Properties predicted by machine learning for real and hypothetical materials (not simulated directly)

ML-HSE06 + spin-orbit coupling gives GaAs0.5Sb0.5/Si0.90625Ge0.09375 on InP(001) a predicted Eg(Si₀.₉₀₆₂₅Ge₀.₀₉₃₇₅) of 0.39 eV.

ML-r2SCAN predicts that Sc₃NbPd₁₂ (Im3̄m, no. 229) has an abs. cross section per particle volume (small sphere in water, 400–700 nm) of 8.4 μm²/μm³.